compound  symmetry  system  functional  remark  energy of defect formation with the Fermi level at the gap centre [eV]
AgZnInSe3  Cm, #8  Mg at the Ag position (MgAg), in the growth that favours it most  ML-r²SCAN+rVV10 with HSE06 band edges  further charges may be stable  0.2